README: all listed values are machine-learned estimates of what the stated method would give and should not be cited as calculations or measurements. Some random noise has been added.

In surrogate HSE06, the binding energy (positive if they attract) (between neutral defects) associated with the (Co_In + Sb_In) complex in CuAu-I ordered In₀.₅Ga₀.₅As (alloy with ordered site occupancy) is about 0.6 eV.
The surrogate r2SCAN result for the film-substrate work of separation (including relaxation, with the impurity remaining on the surface where it is more stable) of the Co(0001)/YOF(0001) boundary decorated with F impurities at 1.1e15 cm⁻² (remark: not checked against measurements) is 0.3 J/m².
The relaxed film-substrate work of separation that surrogate r2SCAN+rVV10 assigns to a layer of Cu3Au(111) on a substrate of IrO2(110) with 5.8e14 S atoms per square centimetre sandwiched between them (remark: this method has passed no lab check, and failed one on pairs that react) is 1.07 J/m².
With surrogate r2SCAN+rVV10, the relaxed work of separation (cost per unit area of detaching the film, with the impurity on the more favourable face) for the Cr(110)/Y2SiO5(001) interface with N at a coverage of 0.54 ML (remark: this method failed a lab check: a work of adhesion's change between two substrates) is about 1.16 J/m².
Checked the surrogate r2SCAN interface segregation energy for a single W interstitial at the buried interface of Cu-covered Si(111) (remark: an idealized interface) and got -1.0 eV.
The surrogate HSE06 result for the binding energy (positive if they attract) (between neutral defects) of the C-N pair (C_O–N_i) in rutile germanium dioxide is 4.1 eV.
The surrogate HSE06 prediction for the interstitial trapping energy of an extra Li atom between lattice sites bound to the dopant-decorated vacancy MgV in germanium (remark: all defects neutral) is 1.52 eV.
We consider In on a host lattice site at the Ge(111) face beneath a layer of Ca5Si3 (remark: an idealized interface), for which the surrogate r2SCAN segregation energy per atom (most stable interface position minus a position inside the semiconductor) is -0.6 eV.
The predicted relaxed interfacial work of separation for Au(111) on NbN(001) with S at 8.4 atoms per nm² between them (remark: this method has passed no lab check, and failed one on pairs that react), using surrogate r2SCAN+rVV10, is 0.4 J/m².
Density functional theory with surrogate HSE06 puts the binding energy (positive if they attract) (between neutral defects) for Mg on Ge's site next to interstitial Ru in diamond-cubic Ge (Fd-3m) at 2.2 eV.
Estimated segregation energy (best interface site versus semiconductor bulk, negative values favour pile-up) for the B_i defect in the interfacial region of La (fcc)/SiGe(110) (remark: an idealized interface) (surrogate r2SCAN): about -4.0 eV.
For a vacancy with three Bi on neighbouring lattice sites in diamond-cubic Ge (Fd-3m) after capturing the S_i defect, surrogate HSE06 gives the trap binding energy (last interstitial only, all species neutral, positive if trapped) as 1.6 eV.
Surrogate HSE06 binding energy (positive if they attract) (between neutral defects) for the O-Sr pair (O_{Si}–Sr_{Si}) in silicon-I: 3.89 eV.
The predicted E_bind (neutral defects, positive if bound) for Ru on Mo's site next to interstitial Au in 2H-MoS2 (P63/mmc), using surrogate HSE06, is 0.7 eV.
If surrogate r2SCAN is used for V-ended V3Si(001) covered first with 6.9 atoms of O per square nanometre and then with W(110) (remark: not checked against measurements), the resulting interfacial work of separation (both surfaces relaxed, impurity retained by the one that binds it more strongly) is 2.3 J/m².
The surrogate r2SCAN value of the relaxed interfacial work of separation for Ag(001) on Al-ended Ti2AlN(0001) with 1.18 ML of Mn between them (remark: not checked against measurements) is about 2.20 J/m².
For the bulk-to-interface segregation energy for the Pt_i defect at the buried interface of GdSi2-covered Si(110) (remark: an idealized interface), the surrogate r2SCAN value is -3.66 eV.
Result for the (Oᵢ + Y_{Al}) complex in θ-aluminum oxide, surrogate HSE06 level, binding energy of the complex (> 0 is attractive) for neutral defects: 0.44 eV.
